Rough figures, taken from calculations and perturbed at random.

Here the E_v(first layer) - E_v(second layer) for the PbHf0.5Ti0.5O3/LaAl0.5Lu0.5O3 heterojunction, strained to PbHf0.5Ti0.5O3 (001) is given by approximate dielectric-dependent hybrid + spin-orbit coupling as 0.93 eV.
For V_Si-mediated C_Si diffusion in silicon (charge state 0, unpaired electrons: 2) (remark: If the spin changes on the way, to 0 unpaired electrons, the barrier in r2SCAN could be as low as 2.46 eV; If the spin changes on the way, to 0 unpaired electrons, the barrier in HSE06 could be as low as 2.37 eV), we find the approximate HSE06 E_m (3D) to be 2.6 eV.
Approximate HSE06 + spin-orbit coupling puts the E_c(second layer) - E_c(first layer) for CdTe/Zn0.1875Cd0.8125Te on CdTe(001) at -0.02 eV.
Approximate r2SCAN predicts the migration barrier along [0 0 1] for S migration by the vacancy mechanism in SiO2 (P3221, α-quartz, on O's site, paired with a vacancy of O, charge 0) (remark: At the highest saddle the closed shell isn't the lowest electronic state) to be 5.0 eV.
Density functional theory with approximate r2SCAN puts the energy of segregation per defect for the Cl-doped Rh Σ3(111) grain boundary (interstitial site 1) at -1.88 eV.
The approximate r2SCAN number for the (+/-) thermodynamic transition level above the valence band edge of Sr_Zr-Nb_Zr in m-zirconia (remark: the host may rearrange around Nb_Zr–Sr_Zr(+1)) is about 0.56 eV.
We report the approximate HSE06 + spin-orbit coupling segregation energy E_seg from the bulk for the As_Si defect coordinated to 1 Ge and 3 Si at site 2 in plane 4 of Si0.5Ge0.5/a-Ti0.50(Si,Ge)0.50 junction sample 9 as about -0.33 eV.
In this work, the E_c(film) - E_c(substrate) for the silica (110) [I-42d]/ferroelectric orthorhombic hafnium oxide (100) heterojunction at the approximate r²SCAN+rVV10 with HSE06 band edges level is 0.34 eV.
Estimated binding energy (Ca_Ga⁺ + V_Ga⁺ ⇌ (Ca_Ga-V_Ga)²⁺, positive = bound) for V_Ga-Ca_Ga in gallium nitride (remark: Ca_Ga–v_Ga(+2) can rearrange into a lower defect; the host may rearrange around Ca_Ga–v_Ga(+2); Ca_Ga–v_Ga can rearrange into a lower defect) (approximate HSE06): about 2.90 eV.
Note that the approximate r2SCAN E_m (3D) for interstitial O diffusion in zinc telluride (charge state 0) is about 0.5 eV.
The entry for V_Hf-Ti_Hf in ferroelectric orthorhombic hafnium oxide (remark: the host may rearrange around Ti_Hf–v_Hf(-1); Ti_Hf–v_Hf can rearrange into a lower defect) records the approximate HSE06 (-/2-) thermodynamic transition level above the valence band edge as 1.5 eV.
Question: For O_As at the In0.25Ga0.75As/GaAs(001) interface (1.56×10¹⁴ per cm²), what is the interfacial segregation energy relative to bulk GaAs in approximate r2SCAN? Answer: -0.34 eV.
